monoclinic Ti2Nb3Al4 (C2/m) by ML-r2SCAN meta-GGA → plasma frequency 2.7 eV